Estimates from a network trained on simulations (not first-principles results)

formula  space group  functional  unscreened plasma energy of the conduction electrons [eV]
Zr-W-Zn compound Zr₂WZn  P4/mmm, no. 123  ML-r²SCAN  4.87
Nd-Cu-Al compound NdCuAl₃  I4mm, no. 107  ML-r²SCAN  4.46
N2In8Al  P4/mmm  ML-r²SCAN  5.68
Ba₃Sr₇Sc₃AlIn  P4mm, no. 99  ML-r²SCAN  1.48